Estimated by a model fitted to DFT

Compound & Symmetry & System & Method & Migration barrier [eV] \\
\hline
3C-SiC & F-43m & Lu–vacancy pair moving on the Si sublattice, neutral & ML-predicted r2SCAN & 5.37 \\
zinc-blende ZnS & F-43m & Cu–vacancy pair moving on the Zn sublattice, -3 charge state & estimated r2SCAN & 1.38 \\
Sc2O3 & Ia-3 & Ca migration by the vacancy mechanism, bixbyite, on Sc's site, paired with a vacancy of Sc, charge -4 & estimated r2SCAN & 2.59 \\
AlAs & F-43m & Lu migration by the interstitial mechanism, zinc-blende, charge +3 & surrogate r2SCAN & 1.61 \\
diamond-cubic C & Fd-3m & Au$_{\mathrm{i}}$ diffusion, neutral & ML-predicted HSE06 & 4.47 \\
fluorite-type CaF$_{2}$ & Fm-3m & Cr$_{\mathrm{i}}$ diffusion, +3 charge state & surrogate r2SCAN & 2.36 \\
monoclinic ZrO$_{2}$ & P2$_{1}$/c & B$_{\mathrm{i}}$ diffusion, -1 charge state & ML-r2SCAN & 1.68 \\
ZnSe & F-43m & Bi migration by the interstitial mechanism, zinc-blende, charge +1 & ML-predicted HSE06 & 0.86 \\
polar orthorhombic HfO$_{2}$ & Pca2$_{1}$ & Fe$_{\mathrm{i}}$ diffusion, neutral & ML-r2SCAN & 1.51 \\
wurtzite AlN & P6$_{3}$mc & B$_{\mathrm{i}}$ diffusion, +1 charge state & ML-estimated r2SCAN & 1.3 \\
tetragonal SrTiO$_{3}$ & I4/mcm & Zn$_{\mathrm{i}}$ diffusion, neutral & ML-predicted r2SCAN & 1.08 \\
hexagonal BN & P6$_{3}$/mmc & Pd$_{\mathrm{i}}$ diffusion, +2 charge state & ML-predicted r2SCAN & 0.39 \\
zinc-blende GaAs & F-43m & C$_{\mathrm{i}}$ diffusion, -2 charge state & estimated r2SCAN & 1.03 \\
zinc-blende ZnTe & F-43m & Si–vacancy pair moving on the Zn sublattice, -2 charge state & estimated HSE06 & 1.73 \\
anatase TiO$_{2}$ & I4$_{1}$/amd & Fe–vacancy pair moving on the Ti sublattice, -4 charge state & ML-r2SCAN & 2.14 \\
wurtzite ZnO & P6$_{3}$mc & Fe$_{\mathrm{i}}$ diffusion, +1 charge state & ML-r2SCAN & 0.47 \\
rhombohedral YOF & R-3m & S$_{\mathrm{i}}$ diffusion, -2 charge state & ML-predicted r2SCAN & 1.56 \\